Machine-learning estimates, not calculations

According to ML-predicted r2SCAN+rVV10, orthorhombic ZrPtGe(001) on rhombohedral NaYS<sub>2</sub>(10-11) (remark: this method failed a lab check: work of separation) has a work of interfacial separation of 1.41 J/m2.
According to ML-predicted r2SCAN+rVV10, I4/mmm In(101) on P63/mmc Tm(10-11) has a work of interfacial separation of 2.33 J/m2.
According to ML-predicted r2SCAN+rVV10, trigonal Ni<sub>2</sub>In<sub>3</sub>(0001) on cubic ScB<sub>12</sub>(100) has a work of interfacial separation of 2.35 J/m2.
At the ML-predicted r2SCAN+rVV10 level, hexagonal Tm(0001) on orthorhombic CsS(011) (remark: this method failed a lab check: work of separation) shows a work of interfacial separation of 1.33 J/m2.
According to ML-predicted r2SCAN+rVV10, cubic CoSi<sub>2</sub>(111) on orthorhombic Ni<sub>3</sub>B(001) has a work of interfacial separation of 4.02 J/m2.
At the ML-predicted r2SCAN+rVV10 level, orthorhombic SrSn(111) on cubic YMg(110) shows a work of interfacial separation of 1.61 J/m2.
At the ML-predicted r2SCAN+rVV10 level, cubic ZnAl<sub>2</sub>O<sub>4</sub>(110) on cubic Cu<sub>3</sub>NbS<sub>4</sub>(110) shows a work of interfacial separation of 1.36 J/m2.
According to ML-predicted r2SCAN+rVV10, hexagonal Pm(0001) on cubic MgAu(100) has a work of interfacial separation of 2.63 J/m2.
According to ML-predicted r2SCAN+rVV10, cubic HfPdSn(100) on β-SiB<sub>3</sub>(100) has a work of interfacial separation of 3.33 J/m2.
According to ML-predicted r2SCAN+rVV10, cubic BaTe(100) on chalcopyrite CuBS<sub>2</sub>(101) has a work of interfacial separation of 0.94 J/m2.
According to ML-predicted r2SCAN+rVV10, tetragonal ThOS(001) on cubic Na<sub>2</sub>Se(111) has a work of interfacial separation of 0.29 J/m2.
According to ML-predicted r2SCAN+rVV10, tetragonal Ta<sub>2</sub>Si(101) on monoclinic Ni<sub>3</sub>Sn<sub>4</sub>(001) has a work of interfacial separation of 2.85 J/m2.
At the ML-predicted r2SCAN+rVV10 level, tetragonal CoPt(101) on trirutile MgTa<sub>2</sub>O<sub>6</sub>(100) (remark: this method failed a lab check: work of separation) shows a work of interfacial separation of 1.2 J/m2.
According to ML-predicted r2SCAN+rVV10, Y(0001) on a B-ended ScB<sub>2</sub>(11−21) substrate (remark: this method has passed no lab check, and failed one on pairs that react) has a work of separation (WoS) of 3.85 J/m2.
At the ML-predicted r2SCAN+rVV10 level, tetragonal ScVO<sub>4</sub>(110) on rhombohedral AlF<sub>3</sub>(10-11) shows a work of interfacial separation of 1.07 J/m2.
At the ML-predicted r2SCAN+rVV10 level, pyrite-type PtAs<sub>2</sub>(110) on cubic HfO<sub>2</sub>(110) shows a work of interfacial separation of 0.98 J/m2.
According to ML-predicted r2SCAN+rVV10, Pm-3n V3Sn(100) on P63/m Nb3Se4(11-20) has a work of interfacial separation of 1.83 J/m2.
At the ML-predicted r2SCAN+rVV10 level, orthorhombic YSi(010) on NaTl-type LiGa(110) shows a work of interfacial separation of 1.56 J/m2.
According to ML-predicted r2SCAN+rVV10, cubic YZn(110) on tetragonal MoO<sub>2</sub>(100) has a work of interfacial separation of 2.97 J/m2.
At the ML-predicted r2SCAN+rVV10 level, oP<sub>10</sub>-CrB<sub>4</sub>(001) on orthorhombic InGaN<sub>2</sub>(110) [wurtzite (10-10)] (remark: this method failed a lab check: work of separation) shows a work of interfacial separation of 2.78 J/m2.
At the ML-predicted r2SCAN+rVV10 level, fcc Pd(100) on tetragonal CdGeAs<sub>2</sub>(101) (remark: this method failed a lab check: work of separation) shows a work of interfacial separation of 2.46 J/m2.
At the ML-predicted r2SCAN+rVV10 level, Ca(111) on MoO2(010) (tugarinovite structure) (remark: this method has passed no lab check, and failed one on pairs that react) shows a work of separation (WoS) of 3.16 J/m2.
At the ML-predicted r2SCAN+rVV10 level, Pnnm CuSe2(101) on Fd-3m PrPt2(100) shows a work of interfacial separation of 2.72 J/m2.
According to ML-predicted r2SCAN+rVV10, tetragonal Ca<sub>4</sub>As<sub>2</sub>O(001) on tetragonal SnF<sub>4</sub>(001) has a work of interfacial separation of 0.63 J/m2.
According to ML-predicted r2SCAN+rVV10, tetragonal Hf<sub>3</sub>Ge(100) on zinc-blende BeTe(100) (remark: this method failed a lab check: work of separation) has a work of interfacial separation of 2.16 J/m2.
According to ML-predicted r2SCAN+rVV10, rhombohedral CuAlO<sub>2</sub>(01-12) on orthorhombic BiInO<sub>3</sub>(100) has a work of interfacial separation of 1.59 J/m2.
At the ML-predicted r2SCAN+rVV10 level, Rh(001) on a Sc<sub>2</sub>Si<sub>2</sub>O<sub>7</sub>(110) substrate (remark: this method failed a lab check: a work of adhesion's change between two substrates) shows a work of separation (WoS) of 1.24 J/m2.
At the ML-predicted r2SCAN+rVV10 level, fcc Cu(111) on hexagonal NiSb(0001) shows a work of interfacial separation of 3.02 J/m2.
At the ML-predicted r2SCAN+rVV10 level, rock-salt HgPo(110) on trigonal SrSb<sub>2</sub>O<sub>6</sub>(10-11) (remark: this method failed a lab check: work of separation) shows a work of interfacial separation of 0.58 J/m2.
According to ML-predicted r2SCAN+rVV10, Ama2 Sr2GeSe4(010) on I23 Bi12GeO20(110) has a work of interfacial separation of 0.71 J/m2.
According to ML-predicted r2SCAN+rVV10, orthorhombic YGe(111) on fcc Rh(100) has a work of interfacial separation of 3.83 J/m2.
At the ML-predicted r2SCAN+rVV10 level, R-3m RbDyO2(10-14) on Fm-3m ZrO2(110) shows a work of interfacial separation of 1.77 J/m2.